Estimated by a model fitted to DFT

[estimated r2SCAN+rVV10] I-42d SiO2(101) on R-3m YOF(0001): work per unit area to separate the interface into two free surfaces = 1.72 J m⁻²
[estimated r2SCAN+rVV10] film of rhombohedral boron(11-20) on tetragonal hafnium germanate (001): work per unit area to separate the interface into two free surfaces = 1.95 J m⁻²
[estimated r2SCAN+rVV10] P212121 BeO2H2(001) on P-3m1 HfSe2(0001): work per unit area to separate the interface into two free surfaces = 0.24 J m⁻²
[estimated r2SCAN+rVV10] film of orthorhombic Pd2B(010) on cubic thorium monophosphide (100): work per unit area to separate the interface into two free surfaces = 2.08 J m⁻²
[estimated r2SCAN+rVV10] film of cubic thorium mononitride (100) on tetragonal Cu2CdGeTe4(110) (remark: this method failed a lab check: work of separation): work per unit area to separate the interface into two free surfaces = 1.87 J m⁻²
[estimated r2SCAN+rVV10] film of tetragonal CoPt(001) on hexagonal niobium disilicide (0001): work per unit area to separate the interface into two free surfaces = 4.65 J m⁻²
[estimated r2SCAN+rVV10] film of cubic potassium iodide (100) on cubic carbon(110): work per unit area to separate the interface into two free surfaces = 0.41 J m⁻²
[estimated r2SCAN+rVV10] P6/mmm SrPd5(10-10) on P4/mbm V3B2(110): work per unit area to separate the interface into two free surfaces = 4.85 J m⁻²
[estimated r2SCAN+rVV10] Pm-3m Cu3Au(100) on Pa-3 PtAs2(100) (remark: this method failed a lab check: work of separation): work per unit area to separate the interface into two free surfaces = 2.49 J m⁻²
[estimated r2SCAN+rVV10] film of orthorhombic SrSi6N8(100) on cubic rubidium chloride (100): work per unit area to separate the interface into two free surfaces = 0.85 J m⁻²
[estimated r2SCAN+rVV10] film of tetragonal Ti5Te4(110) on orthorhombic vanadium monoboride (010): work per unit area to separate the interface into two free surfaces = 2.44 J m⁻²
[estimated r2SCAN+rVV10] Pnma PtGe(011) on Pm-3m LaPd3(111): work per unit area to separate the interface into two free surfaces = 2.42 J m⁻²